Task: estimate the ML-r2SCAN meta-GGA result for the Mo/a-ZrO$_{2}$ interface (remark: a learned potential made the glass).
Answer: work of separation W$_{sep}$ without relaxation 2.84 J m-2

Task: estimate the ML-r2SCAN meta-GGA result for amorphous SiO$_{2}$/HfO$_{2}$ with a mixed-oxide dipole layer (75% Al, 25% Mg) (remark: a learned potential made the glass; this method failed a lab check; the HfO2 is largely crystalline).
Answer: threshold-voltage change (ΔV$_{TH}$) 0.013 V

Q: What does ML-HSE06 hybrid DFT give for orthorhombic Zn$_{7}$(CN$_{2}$)$_{6}$(OH)F (space group #44)?
A: The estimated band gap is 4.10 eV.

Task: estimate the ML-r2SCAN meta-GGA result for the (111) surface of Ru5Cr3 (space group Pbam).
Answer: electron work function 4.36 eV

Task: estimate the ML-r2SCAN+U result for orthorhombic CuAuCrO$_{5}$ (space group #67) (at 300 K).
Answer: monoisotopic lattice thermal conductivity 4.0 W/m-K

Q: What does ML-HSE06 hybrid DFT give for monoclinic Rb$_{2}$Al$_{3}$Ag$_{2}$BiBr$_{16}$ (space group #15)?
A: The estimated band gap is 3.60 eV.

Task: estimate the ML-r2SCAN meta-GGA result for the largely disordered Tl$_{3}$Cu/a-HfO$_{2}$ interface (remark: a learned potential made the glass; this method failed a lab check).
Answer: effective metal work function 3.90 eV

Q: What does ML-r2SCAN with HSE06 band edges give for a phosphorus antisite on the arsenic site in orthorhombic ZnSiAsP (space group #24) (in the growth that favours it most) (remark: further charges may be stable)?
A: The midgap formation energy is -0.04 eV.

Task: estimate the ML-r2SCAN+rVV10 with HSE06 band edges result for a tellurium vacancy defect in tetragonal KIn$_{3}$As$_{2}$Te$_{2}$ (space group #115) (in the growth that favours it most) (remark: further charges may be stable).
Answer: midgap formation energy 1.10 eV

Q: What does ML-r2SCAN meta-GGA give for orthorhombic RbAgCO$_{3}$ (space group #73)?
A: The valence-band hole effective mass is 3.4 mₑ.

Task: estimate the ML-r2SCAN meta-GGA result for tetragonal PbLa$_{2}$CoS$_{5}$ (space group #140) (remark: without LO-TO splitting).
Answer: highest optical phonon frequency at Γ 365 1/cm

Task: estimate the ML-r2SCAN meta-GGA result for the Ir–Bi exchange defect in intermetallic ZrIrBi (space group P6̄2c) (charge: 0).
Answer: swap energy ΔE$_{swap}$ for two nearby atoms 3.64 eV